Compound & Symmetry & System & Method & Result \\
\hline
Mg$_{5}$BeAl$_{2}$Se$_{2}$S$_{7}$ & Cc & - & ML-r2SCAN meta-GGA & highest longitudinal phonon frequency at gamma 538 cm-1 \\
Sr$_{2}$TiRhSi$_{2}$ & P$\bar{4}$m2 & - & ML-r2SCAN meta-GGA & interband ε2 (5 eV) 6.11 \\
InGaP (In content 75%)–GaAsSb (Sb content 18.75%) heterointerface (substrate: GaAs(001)) & - & - & ML-HSE06 + SOC & predicted first layer's gap 1.61 eV \\
Rb$_{2}$Pb(SeO$_{3}$)$_{2}$ & R$\bar{3}$m & - & ML-r²SCAN shifted to the HSE06 gap & refractive index at 589 nm (across c) 1.93 \\
Cu$_{2}$SbSe$_{2}$O & Cmc2$_{1}$ & - & ML-r2SCAN meta-GGA & absorption of a small sphere in water (400 to 700 nm) 10.0 μm²/μm³ \\
Co2Ge2Nd & I4/mmm, No. 139 & - & ML-r2SCAN meta-GGA & sunlight absorbed by an opaque piece 50.0 % \\
Y$_{4}$Hf$_{3}$Zn$_{3}$Cr$_{2}$Ir$_{2}$ & P4/mmm & - & ML-r2SCAN meta-GGA & Debye temperature 279 K \\
HfRhSn & P-62m & - & ML-r2SCAN meta-GGA & hydrostatic bulk modulus 163 GPa \\
YF3 & P63/m & - & ML-r²SCAN shifted to the HSE06 gap & efficiency of an ideal solar cell 0.5 μm thick by direct absorption 0.0 % \\
calcium disulfide (CaS$_{2}$) & Pna2$_{1}$ & at a temperature of 300 K & ML-r2SCAN meta-GGA & median free path (heat carriers) 12.9 nm \\
MgAcPH$_{2}$ & C2/c & - & ML-r²SCAN shifted to the HSE06 gap & efficiency of an ideal solar cell 0.5 μm thick by direct absorption 12.1 % \\
ZrPt$_{2}$Si$_{3}$ & R$\bar{3}$m & - & ML-r2SCAN meta-GGA & predicted band gap with spin-orbit coupling 0.00 eV \\
La$_{4}$Mg$_{3}$FeNi$_{2}$Pt & P31m & - & ML-r2SCAN meta-GGA & reflectance (450 nm) 54.6 % \\
LaSrAg$_{4}$ & Immm & - & ML-r2SCAN meta-GGA & volume 25.7 Å³/atom \\
Co$_{2}$Pd$_{3}$AlP$_{4}$ & P$\bar{4}$m2 & - & ML-r2SCAN meta-GGA & width of hyperbolic range 0.000 eV \\
C$_{8}$H$_{2}$O$_{4}$Cl$_{4}$ & P222$_{1}$ & - & ML-r²SCAN+rVV10 shifted to the HSE06 gap & efficiency of an ideal solar cell 0.5 μm thick by direct absorption 0.0 % \\
Pd$_{4}$GaSb$_{5}$ & C2/m & - & ML-r2SCAN meta-GGA & reflectance (633 nm) 64.2 % \\
MgZn2N2 & P-3m1 & at 300 K & ML-r2SCAN meta-GGA & lattice thermal conductivity 3.38 W/(m K) \\
Te$_{2}$RhCo$_{3}$Al$_{4}$ & P$\bar{4}$m2 & - & ML-r2SCAN meta-GGA & lowest plasmon 18.4 eV \\
Sc4Ti3Al3Cu2Rh & P31m & - & ML-r2SCAN meta-GGA & rms Fermi velocity 1.87 ×10⁵ m/s \\
PaNSe & P4/nmm & - & ML-r²SCAN + SOC & valence spin splitting coefficient α 0.0000 eV Å \\
Cd12In2Te6P3I5Br2 & P-1 & - & ML-r²SCAN+rVV10 & vibrational free energy (200 K) -23.5 meV/atom \\
H$_{3}$GaF$_{6}$ & Fmmm & - & ML-r²SCAN + SOC & valence spin splitting coefficient α 0.0000 eV Å \\
Sc$_{6}$IrSe$_{2}$ & P$\bar{6}$2m & - & ML-r2SCAN meta-GGA & cohesive energy 5.09 eV/atom \\